formula; symmetry; case; theory; remark; result
amorphous germanium-arsenic-phosphorus (43 at.% Ge, 35 at.% As and 22 at.% P); -; -; ML-r2SCAN+rVV10; a learned potential made the glass; density 4.64 g/cm³
F-43m InP(111)B on Fm-3m CoSi2(111); -; -; ML-r2SCAN+rVV10; this method failed a lab check; work of separation 1.80 J/m²
CaPd2; Cmcm; (130) surface; ML-r²SCAN; -; surface energy 1.12 J/m²
PtTe2–BiOBr monolayer interface; -; -; ML-r2SCAN+rVV10; -; unrelaxed work of separation 0.22 J/m²
KTa0.25Nb0.75O3/PbHfO3 on SmScO3(001); -; -; an ML model of a dielectric-dependent hybrid + spin-orbit coupling; this method failed a lab check; hole barrier from the first layer into the second -0.78 eV
tetragonal Pb1 Pd6 Te2; I4mm, #107; -; ML-r²SCAN; -; bulk modulus 101 GPa
amorphous Mg49.8Bi4.3O25.3N20.7; -; -; ML-r2SCAN+rVV10; a learned potential made the glass; Young's modulus 108 GPa
Os(0001) on YF3(010) (β-YF3 structure); -; -; ML-r2SCAN+rVV10; this method failed a lab check; work of separation 0.49 J/m²
bilayer Na2TeO3; -; -; ML-r2SCAN+rVV10; this method failed a lab check; work of separation 0.327 J/m²
hexagonal B2 Cu12 Fe30 Nb3 P2; P-6m2, #187; -; ML-r²SCAN; -; plasma frequency 2.69 eV
HgCdS2; P-4m2; Cd migration by the interstitial mechanism, charge: 2, path: the easiest; ML-HSE06 on a learned potential's paths; -; migration barrier 0.44 eV
orthorhombic Bi1 Mo3 Nb1 O19 Zn6; Pna21, #33; -; ML-r²SCAN; -; electronic permittivity by r2SCAN 4.18
Zr; P63/mmc; dilute Se solute; ML-r²SCAN; -; heat of solution from its element -1.16 eV
amorphous Ta-Hf-Ga-O (cation ratio Ta:Hf:Ga = 44:33:23); -; -; ML-r2SCAN+rVV10; a learned potential made the glass; formation energy -3.06 eV/atom
junction between GaP0.375Sb0.625 and InP on In0.125Al0.875As(001); -; -; ML-HSE06 + spin-orbit coupling; this method failed a lab check; hole barrier from the first layer into the second 0.89 eV
VRhBi; Pnma; -; ML-r²SCAN; -; bulk modulus 106 GPa
V2CSe2; P-3m1; -; ML-r²SCAN; -; estimated band gap 0.00 eV
monoclinic Ag4 As1 Cu1 P2 S10; C2/c, #15; -; ML-HSE; -; electronic permittivity 6.13
tetragonal Ca5 In1 Pd2; I4/mcm, #140; -; ML-r²SCAN; -; plasma frequency 2.48 eV
amorphous germanium-antimony-tellurium-selenium (64 at.% Ge, 15 at.% Sb, 10 at.% Te and 11 at.% Se); -; -; ML-HSE; a learned potential made the glass; estimated gap without tail states 1.36 eV
trigonal La2O3(0001) contacted by TiN(100); -; -; ML-r2SCAN+rVV10 with HSE06 band edges; this method failed a lab check; electron barrier 1.29 eV
junction between GaAs and In0.3125Al0.1875Ga0.5As on GaAs(110); -; -; ML-HSE06 + spin-orbit coupling; this method failed a lab check; electron barrier from the first layer into the second -0.01 eV
amorphous Zr63Fe37 oxide; -; -; ML-r²SCAN; a learned potential made the glass; static dielectric constant 21.4
Ni(001)/AlN(11−20) (wurtzite structure) stack; -; -; ML-r2SCAN+rVV10 with HSE06 band edges; -; electron barrier 3.09 eV